Machine-learning estimates, not calculations

formula  symmetry  system  functional  remark  result
bixbyite In2O3  Ia-3  Be on In's site next to Ti on In's site  surrogate HSE06  -  E$_{b}$ (positive if bound) for Be$_{In}^{•}$ + Ti$_{In}^{•}$ -> (Be$_{In}$–Ti$_{In}$)$^{••}$ -0.02 eV
Ta  Im-3m  F migration by the vacancy mechanism, bcc, on Ta's site, paired with a vacancy of Ta  estimated r2SCAN  -  migration barrier 1.21 eV
wurtzite AlN  P6$_{3}$mc, No. 186  vanadium interstitial defect next to Ge at the Al position  estimated HSE06  -  E$_{b}$ (positive if bound) for Ge$_{Al}^{•}$ + vanadium$_{i}^{×}$ -> (Ge$_{Al}$–vanadium$_{i}$)$^{•}$ 0.55 eV
ZrO$_{2}$  P4$_{2}$/nmc, No. 137  migration of the Mn interstitial, tetragonal, triply positive  ML-HSE06  -  migration barrier 1.95 eV
C  Fd$\bar{3}$m, No. 227  migration of the Cr interstitial, diamond-cubic, singly positive  ML-predicted r2SCAN  -  migration barrier 2.01 eV
quartz (SiO$_{2}$)  P3$_{2}$21, No. 154  Ca at the Si position next to As at the Si position (Ca$_{Si}$–As$_{Si}$)  ML-estimated HSE06  shallow levels aren't counted  (0/+) charge transition level above the VBM 1.57 eV
c-BN  -  S at the N position next to Hf at the B position (S$_{N}$–Hf$_{B}$)  ML-predicted HSE06  shallow levels aren't counted  (+/2+) charge transition level above the VBM 3.6 eV
ZB GaAs  -  Mn interstitial defect next to Mg at the Ga position (Mn$_{i}$–Mg$_{Ga}$)  ML-estimated HSE06  -  E$_{b}$ (positive if bound) for Fermi level at the valence band maximum 0.87 eV
GaN  P6$_{3}$mc, No. 186  N-vacancy-assisted migration of N-site Se, wurtzite, net charge 0  ML-estimated r2SCAN  -  migration barrier 4.54 eV
zinc-blende ZnS  F$\bar{4}$3m, No. 216  Sr at the Zn position next to O at the S position (Sr$_{Zn}$–O$_{S}$)  estimated HSE06  -  E$_{b}$ (positive if bound) for O$_{S}^{•}$ + Sr$_{Zn}^{×}$ -> (O$_{S}$–Sr$_{Zn}$)$^{•}$ 0.85 eV
m-HfO$_{2}$  -  Li interstitial defect next to a H interstitial defect (Li$_{i}$–H$_{i}$)  ML-HSE06  -  E$_{b}$ (positive if bound) for H$_{i}^{•}$ + Li$_{i}^{•}$ -> (H$_{i}$–Li$_{i}$)$^{••}$ -0.09 eV
rutile TiO2  P42/mnm  F on O's site next to Na on Ti's site  ML-predicted HSE06  shallow levels aren't counted  (0/+) charge transition level above the VBM 0.34 eV
monoclinic Ga$_{2}$O$_{3}$  -  Mn interstitial defect next to W at the Ga position (Mn$_{i}$–W$_{Ga}$)  ML-estimated HSE06  -  E$_{b}$ (positive if bound) for Fermi level at the conduction band minimum 0.58 eV
θ-Al$_{2}$O$_{3}$  C2/m, No. 12  W at the Al position next to Br at the O position (W$_{Al}$–Br$_{O}$)  ML-predicted HSE06  shallow levels aren't counted  (2-/-) charge transition level above the VBM 6.31 eV
GaSb  F$\bar{4}$3m, No. 216  migration of the Sn interstitial, zinc-blende, doubly negative  ML-predicted r2SCAN  -  migration barrier 1 eV
SiC  P6$_{3}$mc, No. 186  Si-vacancy-assisted migration of Si-site O, 4H, singly positive  ML-r2SCAN  -  migration barrier 7.17 eV
MoS$_{2}$  P6$_{3}$/mmc, No. 194  migration of the Cl interstitial, bulk 2H, singly positive  ML-HSE06  -  migration barrier 0.78 eV
tetragonal SrTiO$_{3}$  I4/mcm, No. 140  H interstitial defect next to Sb at the Ti position (H$_{i}$–Sb$_{Ti}$)  ML-predicted HSE06  -  E$_{b}$ (positive if bound) for Sb$_{Ti}^{×}$ + H$_{i}^{•}$ -> (Sb$_{Ti}$–H$_{i}$)$^{•}$ -0.1 eV
ZnTe  F-43m  W migration by the vacancy mechanism, zinc-blende, on Zn's site, paired with a vacancy of Zn, charge 0  ML-estimated r2SCAN  -  migration barrier 1.73 eV
Si  Fd$\bar{3}$m, No. 227  migration of the Al interstitial, diamond-cubic, triply positive  ML-r2SCAN  -  migration barrier 1.14 eV
HfZrO$_{4}$  Pc, No. 7  interstitial Hf next to La at the Zr position (Hf$_{i}$–La$_{Zr}$), compositionally ordered alloy  ML-HSE06  -  E$_{b}$ (positive if bound) for neutral pair from neutral constituents 4.42 eV
InGaZnO$_{4}$  P2/m, No. 10  Ta at the Zn position next to Sn at the Ga position (Ta$_{Zn}$–Sn$_{Ga}$), compositionally ordered alloy  ML-predicted HSE06  shallow levels aren't counted  (3+/4+) charge transition level above the VBM 2.13 eV
rhombohedral LaAlO$_{3}$  R$\bar{3}$c, No. 167  Y at the Al position next to Si at the La position (Y$_{Al}$–Si$_{La}$)  ML-HSE06  -  E$_{b}$ (positive if bound) for Fermi level at the valence band maximum 0.48 eV
alpha-quartz GeO$_{2}$  P3$_{1}$21, No. 152  Cl interstitial defect next to Al at the Ge position (Cl$_{i}$–Al$_{Ge}$)  surrogate HSE06  -  E$_{b}$ (positive if bound) for Al$_{Ge}$′ + Cl$_{i}^{•}$ -> (Al$_{Ge}$–Cl$_{i}$)$^{×}$ 1.62 eV
CaF$_{2}$  Fm$\bar{3}$m, No. 225  H interstitial defect next to Ti at the Ca position (H$_{i}$–Ti$_{Ca}$)  surrogate HSE06  -  E$_{b}$ (positive if bound) for neutral pair from neutral constituents 2.47 eV
cuprite Cu$_{2}$O  -  P at the Cu position next to N at the O position (P$_{Cu}$–N$_{O}$)  estimated HSE06  -  E$_{b}$ (positive if bound) for neutral pair from neutral constituents 1.74 eV
GaP  F-43m  F migration by the vacancy mechanism, zinc-blende, on P's site, paired with a vacancy of P, charge +1  ML-estimated HSE06  -  migration barrier 2.7 eV
Ge  Fd$\bar{3}$m, No. 227  migration of the Ta interstitial, diamond-cubic, doubly positive  ML-estimated r2SCAN  -  migration barrier 1.57 eV
rock-salt MgO  -  F at the O position next to Ba at the Mg position (F$_{O}$–Ba$_{Mg}$)  ML-HSE06  shallow levels aren't counted  (+/2+) charge transition level above the VBM 0.19 eV
2H-WS2  P63/mmc  Ca on W's site next to interstitial H  estimated HSE06  -  E$_{b}$ (positive if bound) for Fermi level at the conduction band minimum 0.84 eV
beta-Si3N4  P63/m  Nb on Si's site next to Sn on Si's site  ML-predicted HSE06  shallow levels aren't counted  (0/+) charge transition level above the VBM 3.12 eV
wurtzite ZnO  -  Nb at the Zn position next to Ag at the Zn position (Nb$_{Zn}$–Ag$_{Zn}$)  surrogate HSE06  -  E$_{b}$ (positive if bound) for Fermi level in the middle of the gap 1.51 eV